Estimates for ideal, clean interfaces

formula  theory  remark  work of separation [J/m²]
film of CaCd2Sb2 (0001) on cubic CdS (110)  ML-predicted r2SCAN+rVV10  -  0.6
Ce (001)–SnO2-terminated BaSnO3 (001) (cubic perovskite structure) interface  ML-predicted r2SCAN+rVV10  this method failed a lab check: a work of adhesion's change between two substrates  3
Na(110) on MgO(001) (rock salt structure)  ML-predicted r2SCAN+rVV10  this method failed a lab check: a work of adhesion's change between two substrates  0.2
Os (0001)–WO2 (111) (tugarinovite structure) interface  ML-predicted r2SCAN+rVV10  this method has passed no lab check, and failed one on pairs that react  3
film of LaNi2 (111) on AlTi4N3 (0001)  ML-predicted r2SCAN+rVV10  -  2.9
Nb (110)–MoN (10−11) (δ-MoN structure) interface  ML-predicted r2SCAN+rVV10  this method has passed no lab check, and failed one on pairs that react  4.3
film of Nb2AlC (0001) on Hf3Si2 (111)  ML-predicted r2SCAN+rVV10  -  4.2
film of NdCd (111) on LuMg (111)  ML-predicted r2SCAN+rVV10  -  2.5
film of Si (111) on CdSiAs2 (110)  ML-predicted r2SCAN+rVV10  -  1.7
film of SrN2O6 (110) on cubic CuI (110)  ML-predicted r2SCAN+rVV10  -  0.3
film of CuInO2 (01-12) on BAs (110)  ML-predicted r2SCAN+rVV10  -  1.3
film of PtGe (001) on InTe (111)  ML-predicted r2SCAN+rVV10  -  1.2